# Machine-learning estimates for real and hypothetical materials (not calculations)

According to ML-r2SCAN meta-GGA, a neutral Mo vacancy in Mo5AlZn2 (space group I4/mcm) (Mo-rich) has an E$_f$ of 2.01 eV.